| Formula | Symmetry | System | Theory | Remark | Result |
|---|---|---|---|---|---|
| Fm-3m SrO(100) on Cmce Ba2PdF6(100) | - | - | ML-r2SCAN+rVV10 with HSE06 band edges | - | VBM of SrO relative to Ba₂PdF₆ 1.57 eV |
| W₃Al gate electrode on amorphous hafnium oxide | - | - | ML-r2SCAN meta-GGA | a learned potential made the glass | W_sep (unrelaxed) 2.55 J m⁻² |
| Te₂CdO₂Br₂ | C2/m | at 300 K | ML-r2SCAN+rVV10 | - | monoisotopic lattice thermal conductivity 1.83 W/m·K |
| RbSnAs | P6₃mc | - | ML-r2SCAN+rVV10 | - | isotopically pure average lattice thermal conductivity at 300 K (r2SCAN, BTE) 2.99 W/m·K |